Approximate values from a learned model (not first-principles results).

ML-r²SCAN+rVV10 gives orthorhombic NbNa5S4Cl2 (space group Amm2) an electron effective mass m* of 1.92 m₀.

ML-r²SCAN+rVV10 gives Na2LiBiBr6 (space group R3) an electron effective mass m* of 1.64 m₀.

ML-r²SCAN predicts that tetragonal Mg2NaCs2H7 (space group I4/mmm) has an electron effective mass m* of 0.54 m₀.

ML-r²SCAN+rVV10 predicts that tetragonal ordered Rb2K0.5Na0.5Bi (space group I41/amd) has an electron effective mass m* of 0.124 m₀.

ML-r²SCAN+U predicts that monoclinic VTiCa2O6 (space group P21/c) has an electron effective mass m* of 0.96 m₀.

ML-r²SCAN+rVV10 gives orthorhombic AgLaSrSeS2 (space group Cmcm) an electron effective mass m* of 0.99 m₀.

ML-r²SCAN predicts that CaZr(PO4)2 (space group Cm) has an electron effective mass m* of 3.4 m₀.

ML-r²SCAN gives Mg6SiO8 (space group Fm-3m) an electron effective mass m* of 0.40 m₀.